{"formula": "amorphous Ti51B19Zn15Al15 oxide", "xc": "ML-r2SCAN with HSE06's shift", "remark": "a learned potential made the glass; this method failed a lab check", "predicted Tauc gap [eV]": 4.2}